Approximate values: calculated results with some random noise added.

The table lists the approximate r2SCAN+rVV10 with HSE06 band edges Φ_Bp for monolayer GaS on CuZn(110) (remark: this method failed a lab check: a barrier's change between two contacts, against spectra) as 2.8 eV.
Based on approximate HSE06, the pairing energy (positive means attraction) for Fermi level in the middle of the gap for a gallium-on-arsenic antisite defect adjacent to a selenium-on-arsenic substitution in gallium arsenide is estimated at about 0.5 eV.
The (0/−) charge transition level below the CBM that approximate HSE06 assigns to an aluminum-on-scandium substitution in cubic scandium oxide (#206) is about 0.47 eV.
The approximate r2SCAN (Ansatz, on a learned potential's structure, grain ang: 15, mesh ang: 48, relaxed ang: 10) value of the segregation energy normalised per defect for a (101̄2) GB in Ru with interstitial C at site 3 and S substituting for Ru at the compressed site is about -0.9 eV.
Checked the approximate r2SCAN (VASP, unrelaxed) segregation energy E_seg from the bulk for an amorphous Ti₀.₅₀Si₀.₅₀ contact on Si (wide sample 4) with S in place of the Si atom at site 1 in the film (adjacent to 2 Ti and 4 Si) and got about -1.7 eV.
For a Pt₃Ga contact to Ge(001) (remark: this method failed its lab check), we find the approximate r2SCAN with HSE06 band edges Φ_Bn to be 0.88 eV.
For In_Si at the a-Ti₀.₅₀Si₀.₅₀/Si contact (plane 3, site 2, 4 Si neighbours, sample 10), the approximate r2SCAN (VASP, relaxed, spin orbit: False) segregation energy E_seg from the bulk is about -1.28 eV.
What does approximate HSE06 give for the pairing energy (positive means attraction) for neutral defects of an aluminum-on-hafnium substitution adjacent to a titanium-on-hafnium substitution in HZO (#7, an ordered alloy) (remark: Al_Hf–Ti_Hf can rearrange into a lower defect)? about 0.01 eV.
The pairing energy (positive means attraction) for Fe_{Ga}′ + Beᵢ•• + e⁻ ⇌ (Fe_{Ga}–Beᵢ)× obtained with approximate HSE06 for an iron-on-gallium substitution adjacent to a beryllium interstitial defect in gallium nitride is 1.72 eV.
